Machine-learning estimates, not calculations

{"formula": "β-Ga2O3", "case": "H_i–Mo_Ga complex", "xc": "ML-predicted HSE06", "association energy (positive means attraction) for Mo_Ga^3+ + H_i^+ → (Mo_Ga–H_i)^4+ [eV]": -0.99}
{"formula": "zinc-blende GaAs", "case": "Hf_Ga–As_Ga complex", "xc": "estimated HSE06", "association energy (positive means attraction) for Fermi level in the middle of the gap [eV]": 0.05}